Surrogate-model predictions

1. monoclinic ZrO$_2$ in P2$_1$/c, no. 14, C-Sc pair (C$_{\mathrm{i}}$–Sc$_{\mathrm{Zr}}$): surrogate HSE06 pairing energy (positive means attraction) for Sc$_{\mathrm{Zr}}$′ + C$_{\mathrm{i}}$′ -> (Sc$_{\mathrm{Zr}}$-C$_{\mathrm{i}}$)′′ 0 eV
2. monoclinic HfO$_2$, Hf-Be pair (Hf$_{\mathrm{i}}$–Be$_{\mathrm{Hf}}$): surrogate HSE06 pairing energy (positive means attraction) for Be$_{\mathrm{Hf}}$′′ + Hf$_{\mathrm{i}}^{•••}$ -> (Be$_{\mathrm{Hf}}$-Hf$_{\mathrm{i}}$)$^{•}$ 3.37 eV
3. 4H-SiC in P63mc, interstitial Cr next to interstitial K: ML-predicted HSE06 pairing energy (positive means attraction) for Fermi energy at the valence band edge -0.58 eV
4. theta-Al2O3 in C2/m, In on Al's site next to interstitial H: ML-HSE06 pairing energy (positive means attraction) for neutral pair from neutral constituents 0.15 eV
5. β-Ga$_2$O$_3$, O-Ag pair (O$_{\mathrm{i}}$–Ag$_{\mathrm{Ga}}$): estimated HSE06 pairing energy (positive means attraction) for neutral pair from neutral constituents 1.18 eV
6. Si, Mg-Bi pair (Mg$_{\mathrm{Si}}$–Bi$_{\mathrm{Si}}$): estimated HSE06 pairing energy (positive means attraction) for Bi$_{\mathrm{Si}}^{•}$ + Mg$_{\mathrm{Si}}^{×}$ -> (Bi$_{\mathrm{Si}}$-Mg$_{\mathrm{Si}}$)$^{•}$ 0.87 eV
7. 2H-WS$_2$ in P6$_3$/mmc, no. 194, H-F pair (H$_{\mathrm{i}}$–F$_{\mathrm{S}}$): ML-HSE06 pairing energy (positive means attraction) for Fermi energy at mid-gap 1.1 eV
8. MgO, K-Zr pair (K$_{\mathrm{i}}$–Zr$_{\mathrm{Mg}}$): ML-HSE06 pairing energy (positive means attraction) for Zr$_{\mathrm{Mg}}^{••}$ + K$_{\mathrm{i}}^{•}$ -> (Zr$_{\mathrm{Mg}}$-K$_{\mathrm{i}}$)$^{•••}$ -0.81 eV
9. AlN, Sn-Hf pair (Sn$_{\mathrm{Al}}$–Hf$_{\mathrm{Al}}$): estimated HSE06 pairing energy (positive means attraction) for neutral pair from neutral constituents 1.74 eV